Neither calculated nor measured, every value below is a machine-learned model's estimate of what the named method would find. Some random noise has been added.

ML-estimated HSE06 | one Cr atom in an interstitial position added to the C3V cluster in diamond-cubic Ge (Fd-3m) | interstitial binding energy (relative to the existing neutral cluster and a distant neutral interstitial, positive if bound) | 4.64 eV
Next is the Ag(001)/HfSi(111) interface after the addition of S at a dose of 1.5e15 cm^-2 (remark: this method has passed no lab check, and failed one on pairs that react), where ML-estimated r2SCAN+rVV10 puts the work of separation after relaxation at 1.8 J/m^2.
Note on Sb substituting for Si at the junction of LaSn$_{3}$ and SiGe(110) (remark: an idealized interface): interface segregation energy with ML-estimated r2SCAN is -1.8 eV.
For the Cu(111)/B-terminated ZrB$_{2}$(0001) stack with S at 9.9 atoms per nm² between the layers (remark: this method has passed no lab check, and failed one on pairs that react), ML-estimated r2SCAN+rVV10 gives the work of adhesion (energy per area to part the interface into relaxed surfaces, leaving the impurity where the energy is lower) as 0.98 J/m^2.
ML-estimated HSE06 puts the binding energy (positive if they attract) (between neutral defects) for the (Ta_{Ti}–Alᵢ) defect complex in rutile titanium(IV) oxide (P4₂/mnm) at -0.1 eV.
Note that the ML-estimated HSE06 binding energy of the complex for neutral pair from neutral constituents (energy cost of separating the pair) for a defect pair of interstitial Hf and a substitutional Fe impurity at the Si site in zinc-blende SiGe (chemically ordered alloy) is about 2.4 eV.
In this work, the dopant segregation energy (positive if the dopant prefers the semiconductor interior to every interface site) for the B_i defect located at the Si(001)/TiPt$_{3}$ boundary (remark: an idealized interface) at the ML-estimated r2SCAN level is about -2.19 eV.
Modelling the (v(C) + Fe(C)) complex in cubic diamond (carbon) with ML-estimated HSE06, one finds that the binding energy (positive if they attract) (between neutral defects) is about 5.1 eV.
Question: For one Mn atom in an interstitial position at the interface that Si(111) forms with NbAu$_{2}$ (remark: an idealized interface), what is the dopant segregation energy (positive if the dopant prefers the semiconductor interior to every interface site) in ML-estimated r2SCAN? Answer: -1.65 eV.
The value we adopt for the ML-estimated r2SCAN best-site segregation energy of one H atom in an interstitial position at the buried interface of Ta$_{5}$Si$_{3}$-covered Si(111) (remark: an idealized interface) is -1.1 eV.
What does ML-estimated r2SCAN+rVV10 give for the work of separation (relaxed, with the impurity staying on whichever surface gives the lower energy) of the Mo(110)/Co-terminated CoSi(111) junction incorporating 4.0e14 F atoms per square centimetre (remark: this method has passed no lab check, and failed one on pairs that react)? 2.7 J/m^2.
[ML-estimated r2SCAN] The interface segregation energy (referenced to the dopant inside the semiconductor, negative if the best interface site attracts it) for a single As atom replacing Si at the interface of SiGe(110) with an overlayer of Ru$_{2}$Si (remark: an idealized interface) is about -0.80 eV.
System: C on Y's site next to interstitial Zr in cubic Y2O3 (Ia-3); functional: ML-estimated HSE06; pairing energy for neutral defects (> 0 is attractive): 6.5 eV.
If you need the interface segregation energy for substitutional N on the Si site at the junction of NbPt$_{2}$ and Si(111) (remark: an idealized interface), ML-estimated r2SCAN gives -2.34 eV.
Here the E_bind (energy cost of separating the pair) for neutral pair from neutral constituents for Na_Ga-Pd_Ga in zinc-blende GaAs (F-43m, No. 216) is given by ML-estimated HSE06 as 0.5 eV.
The interfacial work of separation that ML-estimated r2SCAN+rVV10 assigns to Bi(0001) bonded to Al-terminated Nb$_{2}$AlC(0001) with Cl at an areal density of 12.8 nm^-2 in between (remark: this method has passed no lab check, and failed one on pairs that react) is 0.8 J/m^2.
For the interstitial-to-cluster binding energy of diamond-cubic germanium (Fd-3m, No. 227) containing a single Na interstitial attached to the vacancy-dopant cluster In4V (remark: all defects neutral), ML-estimated HSE06 yields about 0.71 eV.
Entry for a monovacancy with two Zn substituted in its first shell in diamond cubic Si (Fd-3m) with the Ta interstitial attached: ML-estimated HSE06 attachment energy (one extra neutral interstitial joining a neutral cluster, positive if bound) = 2.4 eV.
